crystal & space group & theory & volume [Å³/atom] \\
\hline
SrInPt$_{2}$ & P4/mmm & ML-r²SCAN & 22 \\
(CH3NH3)2HgI4 & Cmce & ML-HSE06+D3 & 16 \\
Ba$_{9}$Mg$_{45}$Co$_{6}$Cu$_{10}$ & P312 & ML-r²SCAN & 25 \\
MoRuAu & Pmmn & ML-r²SCAN & 16 \\